Values estimated by a neural network for known or invented materials (not first-principles results)

ML-r2SCAN+rVV10 with HSE06 band edges gives Li(110) on WO3(001) (monoclinic tungsten trioxide structure) an n-type SBH of 0.03 eV. ML-r2SCAN+rVV10 with HSE06 band edges gives the WO₃(−101)/Ta(110) interface an n-type SBH of -0.14 eV. ML-r2SCAN+rVV10 with HSE06 band edges gives the YAlO₃(001)/Ag(111) interface an n-type SBH of 3.61 eV. ML-r2SCAN+rVV10 with HSE06 band edges predicts that W(110) on BaF2(111) (fluorite structure) has an n-type SBH of 2.89 eV. ML-r2SCAN+rVV10 with HSE06 band edges gives the SnO(001)/Au(001) interface an n-type SBH of -0.26 eV. ML-r2SCAN+rVV10 with HSE06 band edges gives the PbF₂(111)/Na(110) interface an n-type SBH of 1.06 eV. ML-r2SCAN+rVV10 with HSE06 band edges predicts that the KCl(001)/Ir(111) interface has an n-type SBH of 3.60 eV. ML-r2SCAN+rVV10 with HSE06 band edges gives the LaInO₃(010)/Co(0001) interface an n-type SBH of 1.77 eV. ML-r2SCAN+rVV10 with HSE06 band edges gives the Ti-terminated CaTiO₃(010)/Pb(001) interface an n-type SBH of 0.40 eV. ML-r2SCAN+rVV10 with HSE06 band edges gives the Sc₂Si₂O₇(110)/Zn(0001) interface an n-type SBH of 1.71 eV. ML-r2SCAN+rVV10 with HSE06 band edges predicts that the NaCl(001)/Co(0001) interface has an n-type SBH of 2.87 eV. ML-r2SCAN+rVV10 with HSE06 band edges gives the 4H-type SiC(10−10)/Sn(100) interface an n-type SBH of 1.60 eV. ML-r2SCAN+rVV10 with HSE06 band edges gives the Ta₂O₅(100)/CuPd(110) interface an n-type SBH of 0.86 eV. ML-r2SCAN+rVV10 with HSE06 band edges predicts that the Ca-terminated CaSnO₃(010)/Fe(110) interface has an n-type SBH of 0.27 eV. ML-r2SCAN+rVV10 with HSE06 band edges gives Sn(100) on BaSO4(100) (baryte structure) an n-type SBH of 3.24 eV. ML-r2SCAN+rVV10 with HSE06 band edges gives the KMgF₃(110)/Cu(001) interface an n-type SBH of 3.31 eV. ML-r2SCAN+rVV10 with HSE06 band edges predicts that the BaO(110)/Rh(001) interface has an n-type SBH of 1.01 eV. ML-r2SCAN+rVV10 with HSE06 band edges predicts that CoAl(110) on LaAlO3(11−20) (rhombohedral perovskite structure) has an n-type SBH of 1.56 eV. ML-r2SCAN+rVV10 with HSE06 band edges predicts that the 4H-type SiC(11−20)/Cu₃Au(111) interface has an n-type SBH of 1.62 eV. ML-r2SCAN+rVV10 with HSE06 band edges gives Os(0001) on YAlO3(010) (orthorhombic perovskite structure) an n-type SBH of 4.08 eV. ML-r2SCAN+rVV10 with HSE06 band edges predicts that the Li₃PO₄(110)/W(110) interface has an n-type SBH of 4.23 eV. ML-r2SCAN+rVV10 with HSE06 band edges gives the AlF₃(11−20)/CuZn(110) interface an n-type SBH of 1.70 eV. ML-r2SCAN+rVV10 with HSE06 band edges predicts that the polar orthorhombic hafnia-type ZrO₂(110)/W(110) interface has an n-type SBH of 1.67 eV. ML-r2SCAN+rVV10 with HSE06 band edges gives the CuAlO₂(01−12)/Bi(0001) interface an n-type SBH of 1.66 eV.